Within ML-r²SCAN, Al–Fe–Si glass (18 at.% Al, 7 at.% Fe and 75 at.% Si) (remark: a learned potential made the glass) is found to have a density (d) of 3.6 g cm⁻³.
Within ML-r²SCAN, a neutral silicon vacancy in SrCaSi in Pnma (Si-rich) is found to have a formation energy E$_{f}$ of 2.7 eV.
SrCu7F12 in Im-3 was studied in ML-r²SCAN, where its E$_{form}$ equals -1.9 eV per atom.
Within ML-r²SCAN, C dissolved in Pt at 850 K is found to have a GB segregation free energy of -0.3 eV.